YMoSi2 (102) [No. 62] by ML-GGA-PBEsol → specific surface energy 1.85 J/m^2
Nb2GaC [P63/mmc] by ML-r2SCAN, quasi-harmonic to first order → r²SCAN orientation-averaged coefficient of linear thermal expansion at room temperature 6.8 ppm/°C